Surrogate-model predictions

According to ML-r2SCAN+rVV10, Pm-3m FeNi3(110) on P4/mbm RbAlF4(001) (remark: this method failed a lab check: work of separation) has an interface separation energy of 0.13 J/m2.
At the ML-r2SCAN+rVV10 level, an Ir (001) coating on OsO2 (101) (rutile type) (remark: this method has passed no lab check, and failed one on pairs that react) shows a work of interfacial separation per unit area of 3.2 J/m2.
According to ML-r2SCAN+rVV10, I41/amd ZrSiO4(100) on R-3m RbLuS2(0001) has an interface separation energy of 0.31 J/m2.
According to ML-r2SCAN+rVV10, Nb3B4 (001) (Immm)/PbTe (100) (Fm-3m) (remark: this method failed a lab check: work of separation) has an interface separation energy of 2.1 J/m2.
At the ML-r2SCAN+rVV10 level, a La (001) coating on YSi (010) (CrB type) (remark: this method has passed no lab check, and failed one on pairs that react) shows a work of interfacial separation per unit area of 1.71 J/m2.
At the ML-r2SCAN+rVV10 level, Pm-3n Nb3Sn(111) on P-3m1 Nd2O3(0001) (remark: this method failed a lab check: work of separation) shows an interface separation energy of 1.95 J/m2.
At the ML-r2SCAN+rVV10 level, Ru2B3 (10-10) (P6_3/mmc)/P (010) (Cmce) (remark: this method failed a lab check: work of separation) shows an interface separation energy of 1.53 J/m2.
At the ML-r2SCAN+rVV10 level, TiW (100) (Fd-3m) [bcc (100)]/MoP2 (010) (Cmc2_1) shows an interface separation energy of 4.48 J/m2.
According to ML-r2SCAN+rVV10, I4/mmm Ba3In2O6(001) on P42/mnm MgH2(100) has an interface separation energy of 0.76 J/m2.
According to ML-r2SCAN+rVV10, CaSO4 (001) (Cmcm)/CaCrO4 (100) (I4_1/amd) has an interface separation energy of 0.51 J/m2.
At the ML-r2SCAN+rVV10 level, Hf2Te (001) (C2/m)/LaPt2 (110) (Fd-3m) shows an interface separation energy of 1.91 J/m2.
According to ML-r2SCAN+rVV10, MgSe2 (110) (Pa-3)/FeSi (110) (P2_13) has an interface separation energy of 1.82 J/m2.